Estimates for ideal, clean interfaces

{"formula": "TaS2(0001) (P63/mmc) covered by HfIr3(100) (Pm-3m)", "xc": "surrogate r2SCAN+rVV10", "ideal work of separation (W_sep) [J/m²]": 2.8}
{"formula": "Na(111) (Im-3m) covered by Mo3Ga(111) (Pm-3n)", "xc": "surrogate r2SCAN+rVV10", "ideal work of separation (W_sep) [J/m²]": 1.5}
{"formula": "Sr3P2O8(0001) (R-3m) covered by TlAgTe(100) (Pnma)", "xc": "surrogate r2SCAN+rVV10", "ideal work of separation (W_sep) [J/m²]": 0.4}
{"formula": "Ni(111) on Ti-ended Ti2SC(0001) (211 MAX structure)", "xc": "surrogate r2SCAN+rVV10", "remark": "this method has passed no lab check, and failed one on pairs that react", "separation work [J/m²]": 5.2}
{"formula": "NbB2(0001) (P6/mmm) covered by YSi(001) (Cmcm)", "xc": "surrogate r2SCAN+rVV10", "ideal work of separation (W_sep) [J/m²]": 3.2}
{"formula": "NiAl(110) on a fluorite-structured CeO2(111) substrate", "xc": "surrogate r2SCAN+rVV10", "remark": "this method failed a lab check: a work of adhesion's change between two substrates", "separation work [J/m²]": 1.6}
{"formula": "Fe3Al(100) (Fm-3m) covered by PtSi(100) (Pnma)", "xc": "surrogate r2SCAN+rVV10", "ideal work of separation (W_sep) [J/m²]": 4}
{"formula": "MgPd(111) (Pm-3m) covered by Pd13Te3(111) (Fd-3m)", "xc": "surrogate r2SCAN+rVV10", "ideal work of separation (W_sep) [J/m²]": 3.6}
{"formula": "Zr(0001) (P63/mmc) covered by Hf2Ge(101) (I4/mcm)", "xc": "surrogate r2SCAN+rVV10", "ideal work of separation (W_sep) [J/m²]": 3.5}
{"formula": "Fe(110) on a C(110) (diamond type) substrate", "xc": "surrogate r2SCAN+rVV10", "remark": "this method failed its lab check", "separation work [J/m²]": 5.1}
{"formula": "Fm-3m Ag(110) on F-43m InP(111)A", "xc": "surrogate r2SCAN+rVV10", "remark": "this method failed a lab check: work of separation", "ideal work of separation (W_sep) [J/m²]": 1.5}
{"formula": "TaGe2(10-11) (P6222) covered by Fe2B(001) (I4/mcm)", "xc": "surrogate r2SCAN+rVV10", "ideal work of separation (W_sep) [J/m²]": 3.5}